- AlWO4 (space group C2/m), Cl on O's site, in the growth that favours it most: ML-r²SCAN with HSE06 band edges (remark: further charges may be stable) formation energy with the Fermi level at midgap 2.14 eV
- Na3MgSiN3 (space group Pbca), Ni on N's site: an ML model of the study of a defect (r²SCAN, against HSE06's band edges) (remark: further charges may be stable) defect formation enthalpy at mid-gap E$_{F}$ under the growth conditions most favourable to the defect 2.27 eV
- ordered Mg$_{0.25}$Zn$_{0.75}$O (space group Pmn2$_{1}$, No. 31), substitutional Co on the Zn site (CoZn), growth conditions most conducive to defect formation: ML-r²SCAN with HSE06 band edges (remark: further charges may be stable) formation energy with the Fermi level at midgap 0.14 eV
- CsK$_{2}$CuO$_{2}$ (space group I4/mmm, No. 139), Cs-on-K antisite (CsK), growth conditions most conducive to defect formation: ML-r²SCAN with HSE06 band edges (remark: further charges may be stable) formation energy with the Fermi level at midgap 0.26 eV
- Mg$_{4}$ZrN$_{4}$ (space group P$\bar{1}$, No. 2), substitutional S on the N site (SN), growth conditions most conducive to defect formation: ML-r²SCAN with HSE06 band edges (remark: further charges may be stable) formation energy with the Fermi level at midgap 0.20 eV
- Y$_{2}$Zr$_{2}$O$_{7}$ (yttrium zirconate) (space group C2/m, No. 12), substitutional Cl on the O site (ClO), growth conditions most conducive to defect formation: ML-r²SCAN with HSE06 band edges (remark: further charges may be stable) formation energy with the Fermi level at midgap -0.13 eV
- IrSbS (space group Pbca, No. 61), substitutional Cl on the S site (ClS), growth conditions most conducive to defect formation: ML-r²SCAN with HSE06 band edges (remark: further charges may be stable) formation energy with the Fermi level at midgap 1.21 eV
- CsNbB$_{2}$O$_{6}$ (space group Pmn2$_{1}$, No. 31), substitutional Sn on the Nb site (SnNb), growth conditions most conducive to defect formation: ML-r²SCAN with HSE06 band edges (remark: further charges may be stable) formation energy with the Fermi level at midgap 0.50 eV
- Mg$_{5}$ZnO$_{6}$ (space group C2/m, No. 12), O self-interstitial (O$_\text{i}$), growth conditions most conducive to defect formation: ML-r²SCAN with HSE06 band edges (remark: further charges may be stable) formation energy with the Fermi level at midgap 3.69 eV
- ordered Al$_{0.25}$In$_{0.75}$Ge$_{2}$As (space group C222, No. 21), interstitial H (H$_\text{i}$), growth conditions most conducive to defect formation: ML-r²SCAN+rVV10 with HSE06 band edges (remark: further charges may be stable) formation energy with the Fermi level at midgap 1.57 eV
- CeO$_{2}$ (ceria) (space group Fm$\bar{3}$m, No. 225), substitutional C on the O site (CO), growth conditions most conducive to defect formation: ML-r²SCAN with HSE06 band edges (remark: further charges may be stable) formation energy with the Fermi level at midgap 4.70 eV
- Ga$_{2}$O$_{3}$ (gallium oxide) (space group C2/m, No. 12), substitutional N on the O site (NO), growth conditions most conducive to defect formation: ML-r²SCAN with HSE06 band edges (remark: further charges may be stable) formation energy with the Fermi level at midgap 2.01 eV
- BaLaSbS (space group R3m, No. 160), substitutional Co on the La site (CoLa), growth conditions most conducive to defect formation: ML-r²SCAN+rVV10 with HSE06 band edges (remark: further charges may be stable) formation energy with the Fermi level at midgap 2.65 eV
- GeAs$_{2}$Se$_{4}$ (space group R$\bar{3}$m, No. 166), substitutional Sb on the Se site (SbSe): an ML model of the study of a defect (r²SCAN+rVV10, against HSE06's band edges) (remark: further charges may be stable) defect formation enthalpy at mid-gap E$_{F}$ under the growth conditions most favourable to the defect 0.54 eV
- Cu2SiSeS2 (space group Imm2), In on Si's site, in the growth that favours it most: ML-r²SCAN with HSE06 band edges (remark: further charges may be stable) formation energy with the Fermi level at midgap 0.68 eV
- BaPdS$_{2}$ (space group Cmcm, No. 63), substitutional Co on the Pd site (CoPd), growth conditions most conducive to defect formation: ML-r²SCAN+rVV10 with HSE06 band edges (remark: further charges may be stable) formation energy with the Fermi level at midgap 0.24 eV
- CuAlTe2 (space group I-42d), interstitial H: an ML model of the study of a defect (r²SCAN+rVV10, against HSE06's band edges) (remark: further charges may be stable) defect formation enthalpy at mid-gap E$_{F}$ under the growth conditions most favourable to the defect 1.26 eV
- Al6Si3Sn2GeOs8 (space group Pmc21), Al vacancy, in the growth that favours it most: ML-r²SCAN with HSE06 band edges (remark: further charges may be stable) formation energy with the Fermi level at midgap 2.07 eV
- AgZnGaS$_{3}$ (space group Cm, No. 8), S vacancy (VS), growth conditions most conducive to defect formation: ML-r²SCAN+rVV10 with HSE06 band edges (remark: further charges may be stable) formation energy with the Fermi level at midgap 1.58 eV
- Sr$_{2}$P$_{3}$ (space group P2$_{1}$/c, No. 14), Sr vacancy (VSr), growth conditions most conducive to defect formation: ML-r²SCAN+rVV10 with HSE06 band edges (remark: further charges may be stable) formation energy with the Fermi level at midgap 2.07 eV
- Y$_{2}$Se$_{3}$ (yttrium(III) selenide) (space group Fddd, No. 70), Y vacancy (VY), growth conditions most conducive to defect formation: ML-r²SCAN with HSE06 band edges (remark: further charges may be stable) formation energy with the Fermi level at midgap 2.25 eV
- Ca3SnO (space group Pm-3m), La on Ca's site, in the growth that favours it most: ML-r²SCAN with HSE06 band edges (remark: further charges may be stable) formation energy with the Fermi level at midgap 0.19 eV
- MgCN$_{2}$ (magnesium cyanamide) (space group R$\bar{3}$m, No. 166), substitutional Ca on the Mg site (CaMg), growth conditions most conducive to defect formation: ML-r²SCAN with HSE06 band edges (remark: further charges may be stable) formation energy with the Fermi level at midgap 0.80 eV
- In$_{5}$SnSb$_{3}$Te (space group P1, No. 1), interstitial B (B$_\text{i}$): an ML model of the study of a defect (r²SCAN+rVV10, against HSE06's band edges) (remark: further charges may be stable) defect formation enthalpy at mid-gap E$_{F}$ under the growth conditions most favourable to the defect 3.42 eV